These calculated values have been blurred a little, so none is exact

According to approximate hybrid DFT (HSE06), the yttrium-lithium pair (Y_Hf–Li_i) in monoclinic hafnia (No. 14) has a charge-state transition level (0/+) referenced to the VBM of -0.32 eV.
According to approximate hybrid DFT (HSE06), the lithium-lithium pair (Li_Ga–Li_Ga) in monoclinic gallium(III) oxide (remark: Li_Ga–Li_Ga(-4) may not be converged) has an Eb for n-type limit, EF = Ec (> 0 is attractive) of -1.15 eV.
At the approximate hybrid DFT (HSE06) level, S on C's site next to interstitial C in 4H-SiC (P63mc) (remark: S_C–C_i(0) has rearranged away from the named sites) shows a charge-state transition level (0/+) referenced to the VBM of 1.43 eV.